Properties predicted by machine learning (not first-principles results).

ML-r2SCAN+rVV10 with HSE06 band edges run on cubic KHgF3(110) deposited on rhombohedral NaInS2(10-14), fit 2 finished: VBM of KHgF3 relative to NaInS2 = -1.01 eV
ML-r2SCAN+rVV10 with HSE06 band edges run on monoclinic ZrSe3(101) deposited on tetragonal Ga2AsP(100) [zincblende (110)] finished: VBM of ZrSe3 relative to Ga2AsP = 0.14 eV
ML-r2SCAN+rVV10 with HSE06 band edges run on cubic RbF(100) deposited on rhombohedral NaNO3(11-20) finished: VBM of RbF relative to NaNO3 = -0.11 eV
ML-r2SCAN+rVV10 with HSE06 band edges run on cubic RuSe2(100) deposited on cubic GaAs(110), fit 2 finished: VBM of RuSe2 relative to GaAs = -0.81 eV
ML-r2SCAN+rVV10 with HSE06 band edges run on C2/c Nb2O5(001) on C2/m As2Te3(201) finished: VBM of Nb2O5 relative to As2Te3 = -3.51 eV
ML-r2SCAN+rVV10 with HSE06 band edges run on monoclinic ZrS3(001) deposited on cubic Ge(100) finished: VBM of ZrS3 relative to Ge = -1.42 eV
ML-r2SCAN+rVV10 with HSE06 band edges run on hexagonal BN(0001) deposited on orthorhombic AlInN2(110) [wurtzite (10-10)] finished: VBM of BN relative to AlInN2 = -0.58 eV
ML-r2SCAN+rVV10 with HSE06 band edges run on trigonal SrMg2Bi2(10-11) deposited on hexagonal LiO(11-20) finished: VBM of SrMg2Bi2 relative to LiO = 3.51 eV
ML-r2SCAN+rVV10 with HSE06 band edges run on Pnnm FeP2(010) on P21/m ZrS3(001) finished: VBM of FeP2 relative to ZrS3 = 0.24 eV
ML-r2SCAN+rVV10 with HSE06 band edges run on cubic PbF2(110) deposited on orthorhombic CaTiO3(010) finished: VBM of PbF2 relative to CaTiO3 = -0.23 eV
ML-r2SCAN+rVV10 with HSE06 band edges run on tetragonal CuAlSe2(110) deposited on cubic AlP(110) finished: VBM of CuAlSe2 relative to AlP = 0.35 eV
ML-r2SCAN+rVV10 with HSE06 band edges run on cubic ZnSe(111)A deposited on cubic BN(110) finished: VBM of ZnSe relative to BN = 2.41 eV
ML-r2SCAN+rVV10 with HSE06 band edges run on orthorhombic AlTaO4(010) deposited on cubic PbSe(100) finished: VBM of AlTaO4 relative to PbSe = -2.93 eV
ML-r2SCAN+rVV10 with HSE06 band edges run on P-43m Cu3VSe4(110) on Pca21 ZrO2(100) finished: VBM of Cu3VSe4 relative to ZrO2 = 3.37 eV
ML-r2SCAN+rVV10 with HSE06 band edges run on R-3m LaCuO2(01-12) on Amm2 BaTiO3(010) finished: VBM of LaCuO2 relative to BaTiO3 = 1.50 eV
ML-r2SCAN+rVV10 with HSE06 band edges run on cubic K2PdCl6(111) deposited on SiO2(110) (I-42d) finished: VBM of K2PdCl6 relative to SiO2 = 1.58 eV